These calculated values have been blurred a little, so none is exact

formula  space group  system  functional  remark  result
β-Si3N4  P63/m  Al on Si's site next to Mg on Si's site  approximate HSE06  the host may rearrange around Al_Si–Mg_Si(+1)  transition level above valence band (+1/0) 0.41 eV
MgO  Fm-3m  lithium on the magnesium site  approximate HSE06  -  position of the +1/0 level above the VBM -0.21 eV
corundum (Al2O3)  -  vacant Al site and the V_O defect side by side  approximate HSE06  v_Al–v_O(+3) can rearrange into a lower defect; the host may rearrange around v_Al–v_O(+3); the host may rearrange around v_Al–v_O(+2)  +3/+2 ionization level above the VBM 0.1 eV
quartz-type GeO2  -  Al_Ge-N_O pair  approximate HSE06  Al_Ge–N_O(+2) has rearranged away from the named sites; the host may rearrange around Al_Ge–N_O(+2)  ε(+2/+1) − E_V 1.2 eV